Estimates for ideal, clean interfaces

ML-estimated r²SCAN+rVV10 predicts that P4/mmm FePt(100) on Fm-3m PtSn2(111) has a work of separation of 2.37 J/m².
ML-estimated r²SCAN+rVV10 predicts that V(110) in contact with ζ-Fe2N-type V2C(110) (remark: this method has passed no lab check, and failed one on pairs that react) has a work of separation of 4.95 J/m².
ML-estimated r²SCAN+rVV10 gives the cubic TaN(100)/B20 PdGa(100) interface a work of separation of 2.03 J/m².
ML-estimated r²SCAN+rVV10 gives I4/mcm Mo5Si3(100) on R-3m MgCN2(01-12) (remark: this method failed a lab check: work of separation) a work of separation of 1.11 J/m².
ML-estimated r²SCAN+rVV10 gives the fcc Co(110)/cubic HfW2(110) interface a work of separation of 5.13 J/m².
ML-estimated r²SCAN+rVV10 gives Pm-3n W(110) on P-3m1 SiTe2(10-10) a work of separation of 3.24 J/m².
ML-estimated r²SCAN+rVV10 gives the hcp Tl(0001)/hexagonal Re(10-10) interface a work of separation of 2.25 J/m².
ML-estimated r²SCAN+rVV10 gives the hexagonal Hf2S(0001)/tetragonal TiGa3(001) interface a work of separation of 3.63 J/m².